formula & symmetry & case & theory & result \\
\hline
GeMn3C4 & Cmmm & - & ML-r2SCAN & largest atomic moment 2.60 μB \\
Cu$_2$GdP$_2$ & I4/mmm & - & ML-r2SCAN & interband ε2 (0.5 eV) 19.9 \\
Ca$_3$SrZn$_4$ & P4/mmm & - & ML-r2SCAN & reflectance (633 nm) 54.5 % \\
Br$_4$Cl$_2$STl$_2$ & I4/mmm & - & ML-r2SCAN shifted to the HSE06 gap + SOC & refractive index at 589 nm 2.92 \\
Mo$_3$NiSi$_4$Ti$_2$ & P-4m2 & - & ML-r2SCAN & colour CIELAB (L*) 78.2 \\
Li2MgSiS4 & I-4 & at 300 K & ML-r2SCAN & lattice thermal conductivity (c) 11.2 W/(m K) \\
BaIrH & P63/mmc & - & ML-r2SCAN & cohesive energy 4.25 eV/atom \\
InRh$_5$Sn$_4$ & P4/mmm & - & ML-r2SCAN & mean interband ε2 from 800 to 2500 nm 23.3 \\
FrMo$_3$O$_8$ & P-3m1 & - & ML-r2SCAN+U & distance to the next conduction band of its spin 0.04 eV \\
AlF$_6$LiNa$_2$ & Fm-3m & - & ML-r2SCAN + SOC & valence spin splitting 0.00 meV \\
Fm-3m Pt(100) on Pn-3m Cu2O(110) & - & - & ML-r2SCAN+rVV10 & shortest distance across 2.16 Å \\
YCo3Ni2 & P6/mmm & - & ML-r2SCAN & least unscreened plasma energy over polarisations 4.14 eV \\